ML estimates for possibly hypothetical materials (not simulated directly).

Calculations on Ca4ZnO5 in P-1 with ML-r2SCAN yield a predicted band gap of 3.9 eV. With ML-r2SCAN+rVV10, we obtain for barium digermanide (BaGe2) in P-3m1 a predicted band gap of 0.0 eV. With ML-r2SCAN, we obtain for La16Sb4AtI3O16 in C2/m a predicted band gap of 1.0 eV. With ML-optB86b-vdW, we obtain for Tb2SeS in R3m (remark: 4f levels left out) a predicted band gap of 0.0 eV. Calculations on FrK3ZnAg2F13 in Pmc21 with ML-r2SCAN yield a predicted band gap of 0.3 eV. With ML-r2SCAN, we obtain for PdNpGeTe5 in C2 a predicted band gap of 0.0 eV. With ML-r2SCAN+rVV10, we obtain for melilite-type Ca2ZnGe2O7 a predicted band gap of 3.7 eV. Calculations on V12Ga3PAu2N6 in Pbam with ML-r2SCAN yield a predicted band gap of 0.0 eV. Calculations on Ir2Rh3In in Cmmm with ML-r2SCAN yield a predicted band gap of 0.0 eV. With ML-r2SCAN, we obtain for CaRe2B2W in P4/mbm a predicted band gap of 0.0 eV. With ML-r2SCAN+rVV10, we obtain for MgAg3Sn in Pnnm a predicted band gap of 0.0 eV. Calculations on Zn5Al5Sn in P-6m2 with ML-r2SCAN yield a predicted band gap of 0.0 eV.